# Values estimated by a neural network for known or invented materials (not calculations)

compound & space group & case & method & remark & result \\
\hline
Sc5MgNi4 & P4/mmm & - & ML-r²SCAN & - & dip reflectivity R$_{dip}$ 36.3 % \\
KDyS$_2$ & No. 166 & vacant K site & ML-r2SCAN+rVV10 with HSE06 band edges & further charges may be stable; 4f levels left out & (0/-1) defect level below the bottom of the conduction band 2.90 eV \\